Estimates, from a fitted model

ML-estimated coefficient of thermal conductivity [W/(m K)]:
tetragonal ZnGeSbP (I$\bar{4}$2d) | 6.5
rhombohedral Cl$_{8}$Te$_{9}$ (R$\bar{3}$m) | 1.00
Cd4SnS6 | 1.47
PrGeTaO$_{6}$ | 2.82
Zr$_{1.12}$Ir$_{0.9506}$Al$_{0.0294}$Sb$_{0.9}$ | 6.6
MgGa$_{5}$Eu$_{5}$ | 2.44
NbCuS2 | 4.47
Pb$_{2}$Ir | 12.0
cubic Cd$_{8}$Sn$_{3}$Ge (Fm$\bar{3}$m) | 24.5
Y$_{0.59}$Zr$_{0.41}$ | 7.1
OsK$_{2}$Cl$_{5}$O | 0.72
Gd$_{3}$Ge$_{5}$N$_{9}$O | 5.4
monoclinic Na$_{2}$TiO$_{3}$ (C2/c) | 3.02
SiTe (silicon monotelluride) | 3.89
La3Ga5O12 | 4.62
Re$_{3}$S$_{7}$Br$_{7}$ | 2.08
tetragonal BiCuSiO (P4/nmm) | 11.9
CuAs2 | 12.7
GdSr$_{4}$B$_{3}$O$_{10}$ | 1.53
CeCuBi | 2.06
K$_{5}$SiBi$_{3}$ | 0.84
Na3GdGe2O7 | 2.14
Mg$_{2}$Si$_{0.31}$Ge$_{0.69}$ | 3.87
BeAl$_{1.99}$Cr$_{0.01}$O$_{4}$ | 31.2